Estimates for ideal, clean interfaces

Ag(111) (Fm-3m)/TiO(001) (C2/m) interface
functional: ML-estimated r²SCAN+rVV10
work of separation: 1.8 J/m²

ThN(100) (Fm-3m)/Ta4N5(100) (I4/m) interface
functional: ML-estimated r²SCAN+rVV10
work of separation: 2.9 J/m²

Cu(100) (Fm-3m)/MgF2(100) (P42/mnm) interface
functional: ML-estimated r²SCAN+rVV10
remark: this method failed a lab check: work of separation
work of separation: 0.4 J/m²

Ni2Si(101) (Pnma)/Pt2Si(112) (I4/mmm) interface
functional: ML-estimated r²SCAN+rVV10
work of separation: 3.3 J/m²

Nd2O2Te(103) (I4/mmm)/Ar(110) (Fm-3m) interface
functional: ML-estimated r²SCAN+rVV10
work of separation: 0.1 J/m²

P-4m2 CdZnTe2(100) [zincblende (110)] on Cmc21 Ag2GeS3(110)
functional: ML-estimated r²SCAN+rVV10
work of separation: 0.3 J/m²

Fm-3m Pt(111) on P63/mmc MnAs(10-11)
functional: ML-estimated r²SCAN+rVV10
work of separation: 3.2 J/m²

P63/mcm Zr5Al3C(10-10) on Im-3m W(110)
functional: ML-estimated r²SCAN+rVV10
work of separation: 4.3 J/m²

Pm-3m SrMg(111) on P63/mmc ZrNi3(0001)
functional: ML-estimated r²SCAN+rVV10
work of separation: 2.4 J/m²

NbAs2(20-1) (C2/m)/Ta3Al2C(100) (P4132) interface
functional: ML-estimated r²SCAN+rVV10
work of separation: 2.9 J/m²

P4/nmm PbBrF(001) on P4/nmm AgLaOS(001)
functional: ML-estimated r²SCAN+rVV10
work of separation: 0.5 J/m²

PtIn2(111) (Fm-3m)/Ti6Ge5(011) (Ibam) interface
functional: ML-estimated r²SCAN+rVV10
work of separation: 2.2 J/m²

SrF2(110) (Fm-3m)/InN(11-20) (P63mc) interface
functional: ML-estimated r²SCAN+rVV10
work of separation: 0.7 J/m²

Al2O3(0001) (R-3c)/RuGa2(001) (Fddd) interface
functional: ML-estimated r²SCAN+rVV10
work of separation: 1.5 J/m²

Ni3B(010) (Pnma)/Ni3P(101) (I-4) interface
functional: ML-estimated r²SCAN+rVV10
work of separation: 4.4 J/m²

TiB2(10-11) (P6/mmm)/BaS(100) (Fm-3m) interface
functional: ML-estimated r²SCAN+rVV10
remark: this method failed a lab check: work of separation
work of separation: 0.9 J/m²